Compound, Space group, System, Functional, Defect formation energy [eV]
Ho4CdS2, No. 63, "neutral vacancy on the sulfur sublattice, S-rich chemical potentials", ML-DFT (r2SCAN), 5.1
LaY6Te6Se3, No. 12, "neutral vacancy on the selenium sublattice, Se-rich chemical potentials", ML-r2SCAN+rVV10, 4.8